Estimates, from a fitted model

For each compound: ML-estimated volume per atom [Å³ per atom]; ML-estimated thermal conductivity λ [W m⁻¹ K⁻¹]; ML-estimated formation enthalpy [eV/at.]; ML-estimated Vickers hardness [GPa]; ML-estimated Debye temperature θ_D [K]
I4/m Fe₂Nd₄I₅O₄ 25, 1.65, -2.3, 3.10, 186
IrInLi 15.9, 33.6, -0.33, 4.03, 248
As3Ga2S2 22, 2.70, -0.55, 3.57, 267
Al₂Sr₂Na₂AsO₄F₉ 12.5, 1.43, -3.3, 3.89, 427
Zr0.81Hf0.19C0.96 13.1, 30.3, -1.1, 25.1, 664
NiRb₂Cl₄ 29, 1.03, -1.7, 0.79, 178
SiGe₆S₈ 23, 1.29, -0.41, 1.64, 237
HgNdRbSe₃ 30, 0.66, -1.4, 1.18, 161
EuSeCl 25, 1.63, -2.2, 1.83, 212
RuI 23, 14.4, -0.08, 2.23, 182
CdNaSb 27, 1.12, -0.38, 1.17, 179
WV₂K₂O₉ 15.6, 1.51, -2.4, 3.30, 310
C2/c K₂C₂Se₇ 27, 1.08, -0.30, 0.79, 151
Pnma RuZrP₂ 15.5, 15.2, -1.1, 9.2, 474
Na3Mo3P3O17 12.6, 3.42, -2.3, 4.30, 427
Cu₂SrAs₂O₈ 13.4, 2.60, -1.7, 4.23, 340